Rough figures, taken from calculations and perturbed at random

approximate hybrid DFT (HSE06) run on monoclinic hafnium dioxide in P21/c, S replacing O next to La replacing Hf (remark: the host may rearrange around La_Hf–S_O(+7); La_Hf–S_O(+7) may not be converged; La_Hf–S_O(+5) may not be converged; the host may rearrange around La_Hf–S_O(+5); a level of La_Hf–S_O may be missing) finished: transition level above valence band (+7/+5) = 0.78 eV